Estimates, from a fitted model

# ML-estimated thermal expansion coefficient α [10⁻⁶/K]; ML-estimated highest zone-centre phonon frequency [cm^-1]; ML-estimated heat of formation [eV/atom]; ML-estimated bulk modulus [gigapascals]
LiCaBF6 is 19 920 -3.58 45.3
Y$_{7}$TmO$_{12}$ is 9 620 -3.94 148
Si$_{6}$P is 4.2 540 -0.10 89
Zr$_{2}$LuS (P6$_{3}$/mmc, no. 194) is 9 310 -1.11 102
La$_{2}$Mg is 12 170 -0.10 30.1
MgTiS$_{3}$ (R$\bar{3}$, no. 148) is 14 390 -1.52 71
Zr$_{0.53}$Nb$_{0.47}$N is 8 580 -1.62 271
B1 PtC is 9 860 0.41 241
Br$_{2}$O$_{5}$ is 44 890 0.03 17.1
CeSi13 is 7.4 500 -0.12 93
O$_{3}$PbTi$_{0.93}$V$_{0.07}$ is 5.9 790 -2.49 76
La0.94Ce0.06AgSb2 is 15 160 -0.80 70
ScNiGe3 is 12 300 -0.56 103
YDyGe is 11 200 -0.84 69
Mg$_{0.1}$Cd$_{0.9}$ is 30 170 -0.03 48.3
Ir0.9W0.1 is 6.1 200 -0.14 352
K$_{4}$BeFe$_{2}$PbO$_{8}$ is 17 770 -1.82 74
Fe$_{0.1}$Rh$_{1.9}$ is 9 240 0.01 264
Sr$_{3}$Co$_{2}$Si$_{3}$O$_{12}$ is 8 950 -2.88 132
Sr3Fe2Si3O12 is 7.2 970 -2.97 136
Ce2Co2O7 is 9 660 -2.63 184
Ca$_{3}$Ni$_{9}$N$_{8}$ is 13 760 -0.33 136
Zr$_{2}$Dy$_{2}$O$_{7}$ is 9 780 -3.83 169
MnCl is 26 260 -1.04 25.6